Calculated results with some random noise added

m-HfO2, Ba on Hf's site next to Y on Hf's site by approximate HSE06 (remark: Ba_Hf–Y_Hf(0) has rearranged away from the named sites; the host may rearrange around Ba_Hf–Y_Hf(0); the host may rearrange around Ba_Hf(0)) -> binding energy for all-neutral constituents 0.99 eV